ML estimates for possibly hypothetical materials:

interface of GaAs1−xSbx (x = 0.75) with In0.4375Al0.125Ga0.4375As, coherently strained to (001)-oriented InP | ML-HSE06 + spin-orbit coupling (remark: this method failed a lab check) | conduction band offset (In0.4375Al0.125Ga0.4375As relative to GaAs0.25Sb0.75): -0.47 eV
GaAs0.0625Sb0.9375/Cd0.5625Mg0.4375Se on Zn0.125Cd0.875Se(001) | ML-HSE06 + spin-orbit coupling (remark: this method failed a lab check) | conduction band offset (Cd0.5625Mg0.4375Se relative to GaAs0.0625Sb0.9375): -0.25 eV
interface of InP with In0.5Ga0.5As0.5Sb0.5, coherently strained to (110)-oriented ZnS0.4Te0.6 | ML-HSE06 + spin-orbit coupling (remark: this method failed a lab check) | conduction band offset (In0.5Ga0.5As0.5Sb0.5 relative to InP): 0.05 eV
interface of InxGa1−xAs (x = 0.9375) with InxGa1−xP (x = 0.1875), coherently strained to (110)-oriented In0.3125Al0.6875As | ML-HSE06 + spin-orbit coupling (remark: this method failed a lab check) | conduction band offset (In0.1875Ga0.8125P relative to In0.9375Ga0.0625As): 0.53 eV
InP/Al0.3125Ga0.6875As on AlAs(001) | ML-HSE06 + spin-orbit coupling (remark: this method failed a lab check) | conduction band offset (Al0.3125Ga0.6875As relative to InP): 0.38 eV
interface of CdxZn1−xO (x = 0.375) with GaN, coherently strained to (0001)-oriented GaN | ML-HSE06 + spin-orbit coupling (remark: this method failed a lab check) | conduction band offset (GaN relative to Cd0.375Zn0.625O): 1.08 eV
interface of Ge with Si1−xGex (x = 0.125), coherently strained to (110)-oriented CdS | ML-HSE06 + spin-orbit coupling (remark: this method failed a lab check) | conduction band offset (Si0.875Ge0.125 relative to Ge): -0.14 eV
interface of CdS1−xTex (x = 0.25) with In0.6875Ga0.3125As0.5P0.5, coherently strained to (110)-oriented InP | ML-HSE06 + spin-orbit coupling (remark: this method failed a lab check) | conduction band offset (In0.6875Ga0.3125As0.5P0.5 relative to CdS0.75Te0.25): -0.01 eV
AlAs/GaAs0.6875P0.3125 on InP(001) | ML-HSE06 + spin-orbit coupling (remark: this method failed a lab check) | conduction band offset (GaAs0.6875P0.3125 relative to AlAs): -0.21 eV
interface of InxGa1−xP (x = 0.875) with In0.4375Al0.5625As0.9375Sb0.0625, coherently strained to (001)-oriented InP | ML-HSE06 + spin-orbit coupling (remark: this method failed a lab check) | conduction band offset (In0.4375Al0.5625As0.9375Sb0.0625 relative to In0.875Ga0.125P): 0.26 eV
interface of GaAs1−xSbx (x = 0.875) with In0.5625Al0.375Ga0.0625As0.75P0.25, coherently strained to (001)-oriented GaAs | ML-HSE06 + spin-orbit coupling (remark: this method failed a lab check) | conduction band offset (In0.5625Al0.375Ga0.0625As0.75P0.25 relative to GaAs0.125Sb0.875): -0.12 eV
interface of InxGa1−xAs (x = 0.25) with HgxZn1−xS (x = 0.6875), coherently strained to (001)-oriented Al0.5Ga0.5P | ML-HSE06 + spin-orbit coupling (remark: this method failed a lab check) | conduction band offset (Hg0.6875Zn0.3125S relative to In0.25Ga0.75As): -0.90 eV